Estimated by a model fitted to DFT

interface between Hf(0001) and B-terminated TaB₂(0001)
functional: ML-r2SCAN+rVV10
remark: this method has passed no lab check, and failed one on pairs that react
W_sep: 6.7 J m-2

Rh(111) on TiSi(210) (FeB structure)
functional: ML-r2SCAN+rVV10
remark: this method has passed no lab check, and failed one on pairs that react
W_sep: 4.81 J m-2

α-Ga(100)/B2 HoHg(111) junction
functional: ML-r2SCAN+rVV10
W_sep: 2.2 J m-2

D03-ordered Fe₃Al(100)/hexagonal Ru₂B₃(101̄2) junction
functional: ML-r2SCAN+rVV10
W_sep: 5.05 J m-2